# ML estimates for known or invented materials (not first-principles results)

According to ML-r2SCAN with HSE06 band edges, the point defect Ge_La in La12GeO20 [I23] (in the growth environment that most promotes this defect) (remark: further charges may be stable) has a midgap formation energy of 1.75 eV.
According to ML-r2SCAN with HSE06 band edges, the point defect P_S in beta-indium sulfide (in the growth environment that most promotes this defect) (remark: further charges may be stable) has a midgap formation energy of 1.24 eV.
At the ML model of the study of a defect (r2SCAN, against HSE06's band edges, with one trapped carrier's self-interaction removed) level, As on S's site in AgCdInS3 [I-42d] (remark: further charges may be stable) shows a defect formation energy E_f (E_F at midgap, most favorable chemical potentials) of 1.31 eV.
At the ML-r2SCAN with HSE06 band edges level, the point defect N_O in magnesium niobate [Pbcn] (in the growth environment that most promotes this defect) (remark: further charges may be stable) shows a midgap formation energy of 2.09 eV.
At the ML-r2SCAN with HSE06 band edges level, the point defect Al_Ti in Ca2ZrTiSi2O10 [P-1] (in the growth environment that most promotes this defect) (remark: further charges may be stable) shows a midgap formation energy of 0.55 eV.
At the ML model of the study of a defect (r2SCAN+rVV10, against HSE06's band edges) level, Mn on In's site in AgHg2InS4 [Cm] (remark: further charges may be stable) shows a defect formation energy E_f (E_F at midgap, most favorable chemical potentials) of 0.33 eV.
According to ML-r2SCAN with HSE06 band edges, the point defect V_O in beryllium pyrophosphate [Pnma] (in the growth environment that most promotes this defect) (remark: further charges may be stable) has a midgap formation energy of 1.37 eV.
At the ML-r2SCAN with HSE06 band edges level, the point defect V_Ca in Ca2CdMnS4 [I-42m] (in the growth environment that most promotes this defect) (remark: further charges may be stable) shows a midgap formation energy of 1.49 eV.
According to ML-r2SCAN with HSE06 band edges, Sr on Rb's site in Rb2Ag4S3 [C2/m] (in the growth that favours it most) (remark: further charges may be stable) has a midgap formation energy of 0.91 eV.
According to ML-r2SCAN+rVV10 with HSE06 band edges, the point defect Sn_In in Ba3Al26In7Sb12P27 [I4/mmm] (in the growth environment that most promotes this defect) (remark: further charges may be stable) has a midgap formation energy of 0.41 eV.
According to ML-r2SCAN+rVV10 with HSE06 band edges, the point defect V_Se in La2CuInSe5 [Cmc21] (in the growth environment that most promotes this defect) (remark: further charges may be stable) has a midgap formation energy of 1.12 eV.
According to ML-r2SCAN+rVV10 with HSE06 band edges, the point defect F_Se in AgBiP2Se6 [R-3] (in the growth environment that most promotes this defect) (remark: further charges may be stable) has a midgap formation energy of 0.98 eV.